Within ML-r2SCAN+rVV10, the Fm-3m Ag (111)/Fd-3m NdMg2 (111) interface is found to have a shortest distance across of 2.77 Å.
Within ML-r2SCAN+rVV10, P3221 SiO2(10-10) on P6/mmm ThIr5(0001) is found to have a shortest distance across of 2.06 Å.
Within ML-r2SCAN+rVV10, the Pnma ZrGe (010)/P42/mnm IrO2 (100) interface is found to have a shortest distance across of 1.89 Å.
Within ML-r2SCAN+rVV10, the I4/mmm Ba2ZrO4 (001)/R3m InSe (0001) interface is found to have a shortest distance across of 3.41 Å.
the Pnna BiTaO4 (010)/P-4m2 Ga2AsP (112) [zincblende (110)] interface was studied in ML-r2SCAN+rVV10, where its shortest distance across equals 1.93 Å.
the Pbam PbZrO3 (100)/C2/m Ga2O3 (100) interface was studied in ML-r2SCAN+rVV10, where its shortest distance across equals 1.95 Å.
Within ML-r2SCAN+rVV10, the I4/mmm Ba2SnO4 (001)/P21/c Ag2SiS3 (001) interface is found to have a shortest distance across of 2.12 Å.
Within ML-r2SCAN+rVV10, the Fd-3m YPt2 (100)/I4/mmm Bi2O2Se (112) interface is found to have a shortest distance across of 2.15 Å.
the P63/mmc Re (10-10)/Ia-3 Gd2O3 (110) interface was studied in ML-r2SCAN+rVV10, where its shortest distance across equals 1.97 Å.
Within ML-r2SCAN+rVV10, the I4/mcm Zr2Si (001)/P-62m Pd2Si (10-10) interface is found to have a shortest distance across of 2.60 Å.
the Pm-3m TbZn (110)/P-4m2 HgCdTe2 (100) [zincblende (110)] interface was studied in ML-r2SCAN+rVV10, where its shortest distance across equals 2.71 Å.
Within ML-r2SCAN+rVV10, the Pmmn Ag3Sn (001)/F-43m YNiSb (100) interface is found to have a shortest distance across of 2.56 Å.
Within ML-r2SCAN+rVV10, the Pnma CoB (110)/Pmmn Ag3Sn (100) interface is found to have a shortest distance across of 2.31 Å.
the I41/amd SrCu2O2 (100)/Pna21 ZnSiN2 (100) interface was studied in ML-r2SCAN+rVV10, where its shortest distance across equals 1.71 Å.
Within ML-r2SCAN+rVV10, the Fd-3m ZnGa2O4 (110)/Fm-3m ThO2 (111) interface is found to have a shortest distance across of 1.91 Å.
Within ML-r2SCAN+rVV10, the R-3 BaSnF6 (01-12)/R-3c Ga2O3 (10-11) interface is found to have a shortest distance across of 1.93 Å.
Within ML-r2SCAN+rVV10, the Im-3m Mo (110)/R3m MoS2 (0001) interface is found to have a shortest distance across of 2.42 Å.
the P63/mmc Ti2GaC (0001)/R-3m Sb (0001) interface was studied in ML-r2SCAN+rVV10, where its shortest distance across equals 2.68 Å.
the Fm-3m NbN (100)/Fm-3m GeTe (110) interface was studied in ML-r2SCAN+rVV10, where its shortest distance across equals 2.84 Å.
the I-42m Ag2BaGeS4 (100)/Pm-3m ScPd3 (111) interface, lattice match 3 was studied in ML-r2SCAN+rVV10, where its shortest distance across equals 2.35 Å.
Within ML-r2SCAN+rVV10, the P63/mcm Zr5Si3 (10-10)/I4/mcm Nb5Ge3 (101) interface is found to have a shortest distance across of 2.57 Å.
the R32 Ni3S2 (10-11)/I-42d CuInSe2 (103) interface, lattice match 2 was studied in ML-r2SCAN+rVV10, where its shortest distance across equals 2.31 Å.
Within ML-r2SCAN+rVV10, the Fm-3m Ag (100)/Pbam Ca2SnO4 (010) interface is found to have a shortest distance across of 2.28 Å.
Within ML-r2SCAN+rVV10, the P-6m2 NbN (10-10)/R-3c Al2O3 (01-12) interface is found to have a shortest distance across of 1.96 Å.
the F-43m AlSb (110)/P63/mmc BN (0001) interface was studied in ML-r2SCAN+rVV10, where its shortest distance across equals 3.61 Å.
Within ML-r2SCAN+rVV10, I-42d AgAlSe2(101) on R32 Ni3S2(01-12), fit 4 is found to have a shortest distance across of 2.30 Å.
Within ML-r2SCAN+rVV10, the Pm-3m PbMoO3 (110)/F-43m BP (110) interface is found to have a shortest distance across of 1.43 Å.
Within ML-r2SCAN+rVV10, the I4/mcm V5Si3 (100)/R-3c AlF3 (01-12) interface is found to have a shortest distance across of 2.00 Å.
the P42/mnm TaO2 (100)/P21/c ZrO2 (110) interface was studied in ML-r2SCAN+rVV10, where its shortest distance across equals 1.92 Å.
Within ML-r2SCAN+rVV10, the P63/mmc Ti2AlN (0001)/F-43m InP (111)A interface, lattice match 3 is found to have a shortest distance across of 2.40 Å.
the P42/mnm ZnF2 (101)/Fd-3m ZnCr2O4 (111) interface was studied in ML-r2SCAN+rVV10, where its shortest distance across equals 1.90 Å.
the I4/mcm KN3 (100)/Pm-3m TiRu (110) interface, lattice match 4 was studied in ML-r2SCAN+rVV10, where its shortest distance across equals 2.07 Å.